Surrogate-model predictions

| Crystal | Method | Remark | Ideal work of separation [J m⁻²] |
|---|---|---|---|
| WO2(111) with a CuZn(110) overlayer | surrogate r2SCAN+rVV10 | this method has passed no lab check, and failed one on pairs that react | 1.49 |
| I-42d CuInTe2(110) with an I4/mcm CoSn2(110) overlayer | surrogate r2SCAN+rVV10 | this method failed a lab check: work of separation | 0.76 |
| P4/nmm ZrSiS(001) on R-3m Bi2Se3(0001) | surrogate r2SCAN+rVV10 | this method failed a lab check: work of separation | 0.3 |
| P6/mmm ScB2(0001) with a Fd-3m YIr2(100) overlayer | surrogate r2SCAN+rVV10 | - | 4.98 |